Predictions of a model fitted to DFT

1. Co2(CH4N2S)(CN)2 [P21]: ML-r²SCAN (remark: without LO-TO splitting) top zone-centre optical mode 3531 cm^-1
2. gallium selenide GaSe2 [P-1, triclinic], (010) surface plane: ML-RPBE Cl adsorption energy (RPBE) 0.1 eV
3. Pt alloyed with S (T = 600 K): ML-r²SCAN free energy of solute segregation to grain boundaries -1.2 eV
4. yttrium beryllium tantalum oxide YBeTaO5 [C2/c, monoclinic]: ML-r²SCAN ε_inf 4.2
5. glassy Zr0.52Ba0.3Hf0.18O1.7: ML-r2SCAN with HSE06's shift (remark: a learned potential made the glass; this method failed a lab check) predicted E_g (Tauc) 5.3 eV
6. MnRh2Pd [P4/mmm]: ML-r²SCAN predicted band-gap energy 0.0 eV
7. CaSnO3 [P42/mmc]: ML-r²SCAN static ε_r 20
8. cubic GeTe (110)/tetragonal CaMoO4 (101) interface: ML-r2SCAN+rVV10 with HSE06 band edges valence band offset of GeTe with respect to CaMoO4 3.7 eV